Surrogate-model predictions

formula & functional & work of separation [J/m²] \\
\hline
Ta$_4$N$_5$ (100) [I4/m] covered by Rh (100) [Fm$\bar{3}$m] & ML-predicted r²SCAN+rVV10 & 4.02 \\